Crystal	Space group	Functional	Poisson ratio
TiRhFeZn	F-43m	ML-r²SCAN	0.335
tetragonal Gd₂SeO₂	P4̄m2	ML-r²SCAN	0.312
Sb2AsSe	Cm	ML-r²SCAN	0.331
tetragonal BaSr₂Al₃Ag₆Ge₃	I4̄m2	ML-r²SCAN	0.298
YSc33Ag11Ge21	C2/m	ML-r²SCAN	0.272
Rb3Sc2CrTe6	C2/m	ML-r²SCAN+rVV10	0.254
tetragonal SrIrAgSi₂	I4̄m2	ML-r²SCAN	0.289
rhombohedral SrCaSe₂	R3̄m	ML-r²SCAN+rVV10	0.228
YCoFSi2	I-4m2	ML-r²SCAN	0.263
monoclinic Ca₂TiSe₄	P2/c	ML-r²SCAN	0.308
orthorhombic Ba₃EuCuAg₃Sb₄	P2₁2₁2₁	ML-r²SCAN+rVV10	0.257
monoclinic ZnCr₃(SO₄)₆	C2	ML-r²SCAN+U	0.233
Sc8Se3	R-3m	ML-r²SCAN+rVV10	0.278
tetragonal CaSr₄Sc	P4/mmm	ML-r²SCAN	0.273
YHf2Ga4	Immm	ML-r²SCAN	0.232
monoclinic Pd₃AuZn₈	C2/m	ML-r²SCAN	0.383